Approximate values from a learned model for possibly hypothetical materials:

Hf<sub>8</sub>PbCo<sub>3</sub>F<sub>40</sub> (space group Cm, #8) / ML-PBE0 / high-frequency dielectric constant ε<sub>∞</sub>: 2.14
BiAlTeO6 (space group Pna21) / ML-DFT-r2SCAN / incompressibility: 161 GPa
Eu2Si9Pb4O24 (space group Pnn2), Si vacancy, in the growth that favours it most / ML-r²SCAN+rVV10 with HSE06 band edges (remark: further charges may be stable) / energy of defect formation with the Fermi level at the gap centre: 2.15 eV
TaAlCaSe<sub>5</sub> (space group C2/c, #15), C dopant on a Se site / ML-r²SCAN with HSE06 band edges (remark: further charges may be stable) / trap level E<sub>t</sub> − E<sub>v</sub> (-/0): 0.68 eV
Nb<sub>2</sub>TeSe<sub>3</sub>I<sub>4</sub> (space group P1, #1), H interstitial / an ML model of the study of a defect (r²SCAN+rVV10, against HSE06's band edges) (remark: further charges may be stable) / defect formation energy at mid-gap under the most favorable growth conditions: 1.57 eV
Cd<sub>7</sub>Hg<sub>5</sub>S<sub>12</sub> (space group P2<sub>1</sub>, #4) / ML-r²SCANh / high-frequency dielectric constant ε<sub>∞</sub>: 6.09
Hg<sub>11</sub>CaSr<sub>4</sub>GeTe<sub>17</sub>S<sub>4</sub> (space group I4<sub>1</sub>, #80) / ML-r²SCAN+rVV10 / incompressibility: 31.5 GPa
Ti2MoAl3 (space group Cmmm) / ML-DFT-r2SCAN / modulus of rigidity: 76 GPa
cubic VN(100)/cubic ErNiSb(100) / ML-r²SCAN+rVV10 with HSE06 band edges (remark: this method failed a lab check; 4f levels left out) / n-SBH: 0.24 eV
orthorhombic Co<sub>2</sub>Si(100)/GaInAs<sub>2</sub>(100) (P-4m2) [zincblende (110)] / ML-r²SCAN+rVV10 with HSE06 band edges (remark: this method failed a lab check) / n-SBH: 0.04 eV
PdIr<sub>14</sub>Nb<sub>2</sub>Ta<sub>9</sub> (space group P3m1, #156), tantalum–iridium anti-site defect pair, charge: 0 / ML-DFT-r2SCAN / antisite pair formation energy (nearby sites): 0.34 eV
cubic Ag(100)/rhombohedral NaScO<sub>2</sub>(0001) / ML-r²SCAN+rVV10 with HSE06 band edges (remark: this method failed a lab check) / n-SBH: 4.71 eV